Neural-network predictions for known or invented materials (not first-principles results).

ML-r²SCAN run on Nb5Si14Pb2W7 [#5] finished: cohesive energy (E_coh) = 5.97 eV per atom
ML-r²SCAN with HSE06 band edges run on Li4UO5 [#87], Se_O (remark: further charges may be stable) finished: (0/+) CTL below the CBM = 2.93 eV